Approximate values: calculated results with some random noise added.

Our approximate DFT (r2SCAN) estimate of the binding energy of the solute-vacancy pair (positive when bound) for vacancy-assisted diffusion of substitutional magnesium on ruthenium sites in hcp ruthenium metal (P63/mmc, No. 194) is about 0.3 eV.
If approximate DFT (r2SCAN) is used for the Si0.75Ge0.25/Si(001) heterostructure with an interfacial Ge or Si atom replaced by Te (1.69×10¹⁴ per cm²) (remark: the alloy is an ordered stand-in), the resulting E_seg (relative to bulk Si0.75Ge0.25) is 0.01 eV.
Approximate hybrid DFT (HSE06) predicts the metastable charge-state transition level (+1/0) under the CBM for Ge on Zr's site next to interstitial F in monoclinic ZrO2 (P21/c) (remark: Ge_Zr–F_i can rearrange into a lower defect) to be about 4.8 eV.
System: interstitial cobalt diffusion in orthorhombic disilicon dinitride oxide (Cmc21, No. 36, 1+ charge state, unpaired electrons: 2); functional: approximate DFT (r2SCAN); migration barrier E_m in the [0 0 1] direction: about 0.51 eV.
In the approximate DFT (r2SCAN) description of vacancy-assisted diffusion of substitutional yttrium on gallium sites in wurtzite gallium(III) nitride (P63mc, No. 186, 3- charge state), the upper limit of the migration energy for three-dimensional diffusion is about 2.58 eV.
Approximate hybrid DFT (HSE06) | interstitial beryllium diffusion in ordered zincblende Si0.5Ge0.5 (F-43m, No. 216, 2+ charge state) | E_m (3D) | 0.0 eV
The migration barrier in the (0 0 1) plane for interstitial titanium diffusion in bulk 2H-tungsten disulphide (P63/mmc, No. 194, 2+ charge state, unpaired electrons: 2) (remark: r2SCAN's barrier changed by -0.15 eV from the smaller supercell to the larger, so it may not be converged in the cell's size), according to approximate hybrid DFT (HSE06), is 0.81 eV.
We consider H as an interstitial at the interface of AlN on GaN(0001) (2.85×10¹⁴ per cm²), for which the approximate hybrid DFT (HSE06) energy difference, bulk interstitial in GaN minus principal interface site is about 0.1 eV.
Property: work of adhesion W_adh for rigid separation; system: single-layer PdSe2 on a Pd(111) electrode; approximate r²SCAN+rVV10 value: about 2.28 J/m².
Question: For Σ9(114) Cu with O_i at GB site 1, what is the mean segregation energy ΔE_seg per point defect in approximate DFT (r2SCAN)? Answer: about -1.00 eV.
In the approximate hybrid DFT (HSE06) description of a complex of a carbon dopant on an oxygen site and a calcium dopant on a gallium site in beta-gallia, the complex binding energy (positive = bound) for neutral defects is 2.0 eV.
